In place of calculations or measurements, all entries below give a machine-learned model's estimate of what the named method would yield. Some random noise has been added.

[ML-r2SCAN] The dopant segregation energy (best interface site relative to the semiconductor interior, negative if the interface is preferred) for one Al atom in an interstitial position where Be meets Si(110) (remark: an idealized interface) is -2.0 eV.
As for an extra Cr atom between lattice sites adjacent to substitutional C on the O site in BeO, the pair dissociation energy (energy needed to split the neutral pair into isolated neutral defects) with ML-HSE06 comes out at 7.7 eV.
The ML-HSE06 value of the neutral-pair binding energy for the nearest-neighbour pair of a single Ba atom replacing Si and the Mn interstitial in Si (Fd-3m) is about 2.6 eV.
In the case of the Nb_Te substitutional defect immediately neighbouring an adsorbed Na atom in monolayer MoTe2, the pair binding strength (energy by which the neutral pair lies below its separate neutral constituents) from ML-HSE06 is 1.1 eV.
The ML-r2SCAN value of the best-site segregation energy for a single Ga atom replacing Si sitting between the YGe (CrB type) film and the Si(111) surface (remark: an idealized interface) is -1.1 eV.
The ML-HSE06 number for the vacancy-dopant cluster binding energy (amount by which the neutral cluster lies below all its isolated neutral parts) of the dopant-decorated vacancy ZnP2V in silicon is about 5.18 eV.
The predicted work of separation after relaxation for Tl(0001)/antifluorite-type Na2O(111) with Mg impurities at 5.5e14 cm⁻² between film and substrate (remark: not checked against measurements), using ML-r2SCAN, is 0.90 J/m².
The entry for the In_Si substitutional defect located at the Si(111)/NbB boundary (remark: an idealized interface) records the ML-r2SCAN segregation energy (dopant energy at the best interface site minus that inside the semiconductor) as about -1.47 eV.
For a film of Ag(111) on TiSi2(111) (C49 structure) with O at 11.7 atoms per nm² at the interface (remark: this method has passed no lab check, and failed one on pairs that react), the relaxed separation work (lower of the values for leaving the impurity on the film or on the substrate) expected from ML-r2SCAN+rVV10 is 0.68 J/m2.
Within the ML-HSE06 approximation, the binding energy (drop in energy from two distant neutral defects to one neutral pair) for a pair of adjacent defects in SiGe, ordered as zinc blende (the real alloy is random) comprising one Ag atom in place of a host Ge atom and Cd substituting for Ge takes the value 0.63 eV.
For the total binding energy (neutral cluster relative to all its separate neutral parts, positive if bound) of the SeZn2V complex in silicon, ML-HSE06 yields about 6.5 eV.
Based on ML-r2SCAN, the minimum segregation energy (interface minus semiconductor interior, at the most favourable site) for the Bi-on-Si substitution where amorphous In0.8Nb0.2O1.7 meets Si(001) (remark: an idealized interface; a learned potential made the glass) is estimated at -1.1 eV.
Density functional theory with ML-r2SCAN+rVV10 puts the relaxed work of separation (cost per unit area of detaching the film, with the impurity on the more favourable face) for TiN(001) bonded to sinoite-type Si2N2O(110) with N at 0.61 monolayer coverage in between (remark: this method failed its lab check) at 0.38 J/m².
